lead sulfide (PbS) [Fm-3m, no. 225], tin substitutional on lead by ML-DD-RSH-CAM (remark: further charges may be stable) -> (0/-) CTL above the VBM 0.71 eV
magnesium cyanamide (MgCN2) [I-42d, no. 122], chromium substitutional on magnesium by ML-r2SCAN with HSE06 band edges (remark: further charges may be stable) -> (0/-) CTL above the VBM 4.45 eV
indium oxide (In2O3) [R-3c, no. 167], magnesium substitutional on indium by ML-HSE06 (remark: further charges may be stable) -> (0/-) CTL above the VBM 0.71 eV
α-La2W2O9, niobium substitutional on tungsten by ML-HSE06 (remark: further charges may be stable) -> (0/-) CTL above the VBM 0.89 eV
Ca2MgS3 [P-3m1], Sb on S's site by ML-HSE06 (remark: further charges may be stable) -> (0/-) CTL above the VBM 1.69 eV
K2HgGeS4 [I-42m, no. 121], nickel substitutional on germanium by ML-HSE06 (remark: further charges may be stable) -> (0/-) CTL above the VBM 0.87 eV
TlAc(SeO4)2 [C2/m], N on O's site by ML-r2SCAN with HSE06 band edges (remark: further charges may be stable) -> (0/-) CTL above the VBM 2.52 eV
ZnSiAsP [I212121], Ge on As's site by ML-DD-RSH-CAM (remark: further charges may be stable) -> (0/-) CTL above the VBM 0.57 eV
Ca5Sn2As6 [Pbam, no. 55], platinum substitutional on tin by ML-r2SCAN+rVV10 with HSE06 band edges (remark: further charges may be stable) -> (0/-) CTL above the VBM 0.27 eV
tin disulfide (SnS2) [P-3m1, no. 164], antimony substitutional on tin by ML-r2SCAN+rVV10 with HSE06 band edges (remark: further charges may be stable) -> (0/-) CTL above the VBM 1.80 eV
Y5AlSi6O21 [C2, no. 5], yttrium on the silicon site by ML-HSE06 (remark: further charges may be stable) -> (0/-) CTL above the VBM 1.25 eV
Sc2Nb21SnO33 [R3, no. 146], oxygen-site vacancy by ML-r2SCAN with HSE06 band edges (remark: further charges may be stable) -> (0/-) CTL above the VBM 0.83 eV
SiSeS [P21/c, no. 14], phosphorus substitutional on silicon by ML-HSE06 (remark: further charges may be stable) -> (0/-) CTL above the VBM 2.13 eV
Ca3In2Si3O12 garnet, magnesium substitutional on indium by ML-r2SCAN with HSE06 band edges (remark: further charges may be stable) -> (0/-) CTL above the VBM 1.45 eV
Ag3NbSe2S2 [Cmm2, no. 35], magnesium substitutional on sulfur by ML-HSE06 (remark: further charges may be stable) -> (0/-) CTL above the VBM 1.83 eV
Cd2(NO3)(OH)3 [P-62m], F on O's site by ML-HSE06 (remark: further charges may be stable) -> (0/-) CTL above the VBM 1.96 eV